Machine-learning estimates, not calculations

R3m NiS(11-20) on P63/mmc Re(10-10)
functional: ML-predicted r2SCAN+rVV10
work of separation W_sep: 3.34 J/m^2

Pnma IrSi(010) on Im-3m W(100)
functional: ML-predicted r2SCAN+rVV10
work of separation W_sep: 4.64 J/m^2

Ni₃N(0001) (P6₃22)/W(111) (Im-3m) junction
functional: ML-predicted r2SCAN+rVV10
work of separation W_sep: 5 J/m^2

W₅Si₃(110) (I4/mcm)/InI(010) (Cmcm) junction
functional: ML-predicted r2SCAN+rVV10
remark: this method failed a lab check: work of separation
work of separation W_sep: 1.18 J/m^2

Bi₂Te₃(0001) (R-3m)/PbS(111) (Fm-3m) junction
functional: ML-predicted r2SCAN+rVV10
work of separation W_sep: 0.28 J/m^2

Mo₃B₂(110) (P4/mbm)/C(0001) (P6₃/mmc) junction
functional: ML-predicted r2SCAN+rVV10
work of separation W_sep: 1 J/m^2

Zr₅Al₃C(10-10) (P6₃/mcm)/Y₂BiO₂(001) (I4/mmm) junction
functional: ML-predicted r2SCAN+rVV10
work of separation W_sep: 2.23 J/m^2

P63/mmc Nb4AlC3(0001) on Pm-3m VIr3(100)
functional: ML-predicted r2SCAN+rVV10
work of separation W_sep: 6.23 J/m^2

InTaO₄(110) (P2/c)/K₂S₃(100) (Cmc2₁) junction
functional: ML-predicted r2SCAN+rVV10
work of separation W_sep: 0.61 J/m^2

Tc(0001) (P6₃/mmc)/TaN(10-10) (P-6m2) junction
functional: ML-predicted r2SCAN+rVV10
work of separation W_sep: 3.28 J/m^2

TiAl-terminated Ti₃AlN(111)/CuPd(110) interface
functional: ML-predicted r2SCAN+rVV10
remark: this method has passed no lab check, and failed one on pairs that react
work of separation W_sep: 4.42 J/m^2

Pnma Ni3B(010) on Pmmn Cu3Al(001)
functional: ML-predicted r2SCAN+rVV10
work of separation W_sep: 4.81 J/m^2

P63/mmc Nb2AlC(0001) on I41/a BaMoO4(001)
functional: ML-predicted r2SCAN+rVV10
remark: this method failed a lab check: work of separation
work of separation W_sep: 2.06 J/m^2

Ta(110) (Im-3m)/Nd₂O₂Se(0001) (P-3m1) junction
functional: ML-predicted r2SCAN+rVV10
remark: this method failed a lab check: work of separation
work of separation W_sep: 1.95 J/m^2

Fddd TiGe2(001) on P-6m2 GaSe(0001)
functional: ML-predicted r2SCAN+rVV10
remark: this method failed a lab check: work of separation
work of separation W_sep: 0.42 J/m^2

PtSb(10-11) (P6₃/mmc)/ZrSiO₄(100) (I4₁/amd) junction
functional: ML-predicted r2SCAN+rVV10
remark: this method failed a lab check: work of separation
work of separation W_sep: 0.7 J/m^2